# A fitted model's guesses

We ran ML-r2SCAN with HSE06 band edges on the point defect Al_Hf in orthorhombic HfCa₂O₄ (space group Pbam, #55) (remark: further charges may be stable) and found that its transition level ε(0/-) measured from the VBM is 1.25 eV.